Approximate values from a learned model for real and hypothetical materials (not calculations)

## CeNiF6 (space group Fm-3m), (110) surface, from the bulk band edges
ML-r²SCAN+U results
ionisation energy: 8.88 eV

## SrBeO2 (space group I-42d), (101) surface, from the bulk band edges
ML-HSE06 results
ionisation energy: 4.67 eV

## C14H9Cl2NO (space group P21), (10-2) surface, from the bulk band edges
ML-HSE06 results
ionisation energy: 6.06 eV

## BaPt2O(PO4)2 (space group C2), (10-1) surface, from the bulk band edges
ML-r²SCAN+U results
ionisation energy: 6.53 eV

## Ba2Ti3Se8 (space group C2/m), (131) surface, from the bulk band edges
ML-HSE06 results
ionisation energy: 5.37 eV

## Ba2ZnSi2O7 (space group C2/c), (001) surface, from the bulk band edges
ML-HSE06 results
ionisation energy: 7.20 eV

## C14H16Sr2O8Zn (space group P-1), (120) surface, from the bulk band edges
ML-r²SCAN+rVV10 results
ionisation energy: 6.20 eV

## Ti4Sn5O18 (space group P321), (10-10) surface, from the bulk band edges
ML-HSE06 results
ionisation energy: 8.89 eV

## Ba3Sr4Ga2O10 (space group Cm), (010) surface, from the bulk band edges
ML-HSE06 results
ionisation energy: 4.19 eV

## Sr5P4 (space group P-62c), (10-10) surface, from the bulk band edges
ML-r²SCAN+rVV10 results
ionisation energy: 3.25 eV

## CuZrO3 (space group P21/c), (111) surface, from the bulk band edges
ML-r2SCAN results
ionisation energy: 5.94 eV

## AgSn11O24 (space group P2/m), (001) surface, from the bulk band edges
ML-HSE06 results
ionisation energy: 8.30 eV